ML-r2SCAN+rVV10 with HSE06 band edges predicts that cubic SrS(100) covered by hexagonal Ti(0001), coincidence cell 2 (remark: this method failed a lab check) has an n-type Schottky barrier height of 0.1 eV. ML-r²SCAN predicts that zirconium gallium nitride (Zr3GaN) (space group Pm-3m, #221) (remark: without LO-TO splitting) has an ω_max(Γ) of 525 cm⁻¹. ML-r²SCAN gives strontium magnesium sulfide (SrMgS2) (space group Pna21, #33) a hole effective mass of 2.1 m_e. ML-r2SCAN with HSE06 band edges gives Pd on Be's site in CaBeSe2 (space group Pna21) (in the growth that favours it most) (remark: further charges may be stable) a formation energy (EF = Eg/2) of 1.0 eV.